These calculated values have been blurred a little, so none is exact

alpha-Al2O3 [R-3c], N_O-Zr_Al pair by approximate HSE06 → energy of the -1/-2 transition below the conduction band bottom 0.52 eV